Within ML-r²SCAN, TlBaSbO₄ (Cm) is found to have an electronic permittivity by r2SCAN of 3.84.